Formula & Symmetry & Theory & Polaron binding energy for electrons [meV] \\
\hline
AlMg₂GeS₅ & P1̄ & ML-r2SCAN+rVV10 and r2SCAN & 72 \\
ScYTe₃ & P6₃/mmc & ML-r2SCAN+rVV10 and r2SCAN & 22 \\